Estimates, from a fitted model

# ML-estimated band gap [electronvolts]; ML-estimated mean atomic volume [Å³]; ML-estimated high-frequency permittivity
Rb2Hg3S4 | 2.64 27.5 5.1
Eu2CoS5 | 1.06 20.6 10
K2PdBr6 | 1.60 30.1 4.9
CsIn0.2W1.8O6 | 3.41 15.93 4.0
K2Zn3AgSe6 | 1.84 26.1 5.4
ZnHg3S2Cl3.94Br0.06 | 2.59 25.8 4.2
BaNaInSe0.15S2.85 (Pnma) | 2.99 26.2 4.7
Zn0.2Mg0.8Se | 3.66 25.2 4.6
Cs2PdBr4 (P4/ncc) | 1.91 41.7 2.8
Ba3InRu2Se9 | 0.52 26.4 9
Tl2S0.92Se0.08 | 1.01 29.1 11
RbZn4Ga5Te12 | 1.65 30.7 7.7
Ba2Ti13S22 | 0.11 19.20 11
LiSi8 | 1.03 18.01 14
NaRb(PTe4)2 | 1.26 34.6 7.9
Be0.3Zn0.7O | 4.17 10.32 3.4
La2.5Zn0.5S4 (I-43d) | 2.71 23.8 6.7
MoH4OCl6 | 2.25 18.21 3.2
CdAl4Sb4Se | 1.63 28.6 9
Mg2Ag3SbS6 | 2.35 22.8 5.5
Tl4HgPd3Cl12 | 1.81 27.1 4.4
AgScHfSe4 | 1.10 24.1 8
Ba3Er2P4S15.96Se0.04 | 3.25 24.6 4.9
SrSm2S4 | 2.77 24.5 6.0
Ni3Ag7P2S9 | 1.56 18.71 7.5
CsAlS3 | 3.17 28.9 3.7
PrMnCo3As7O13 | 2.49 15.02 4.3
Ge0.5Ba0.5Sb2Te4 | 0.42 32.4 34
Al0.99Ga0.01As0.01P0.99 | 2.47 20.5 7.4
Y0.05SiBi0.95Te3 | 0.27 32.4 16
KMnZnPS5 | 2.90 23.3 4.6
Li0.5Zn0.12Ge1.5Ga0.88N3 | 3.49 11.51 4.8